Machine-learning estimates, not calculations

With ML-estimated r²SCAN+rVV10, we obtain for P4/nmm LaSF(101) on P4/nmm AgLaOS(001) an ideal work of separation of 0.93 J m-2.
Calculations on a Mo<sub>2</sub>N(101)/Cu<sub>3</sub>Al(100) junction with ML-estimated r²SCAN+rVV10 yield an ideal work of separation of 3.9 J m-2.
Calculations on F-43m ZnS(110) on R-3m LiCoO2(10-14) with ML-estimated r²SCAN+rVV10 yield an ideal work of separation of 0.61 J m-2.
With ML-estimated r²SCAN+rVV10, we obtain for a TiAl<sub>3</sub>(101)/Zr<sub>3</sub>O(0001) junction an ideal work of separation of 3.41 J m-2.